According to ML-r²SCAN, TiZn6 [R-3m] has an E_f of -0.10 eV per atom.